Estimates for ideal, clean interfaces

compound	method	work of separation W_sep [J/m^2]
P63/mmc Ti2AlN(0001) on Fd-3m MgCu2(100)	estimated r²SCAN+rVV10	3.7